# ML estimates

With ML-r²SCAN, we obtain for EuIrPtO5 in Fd-3m a predicted energy gap of 0.00 eV. With ML-r²SCAN, we obtain for YbAl2Ge2 in P-3m1, #164 a predicted energy gap of 0.00 eV.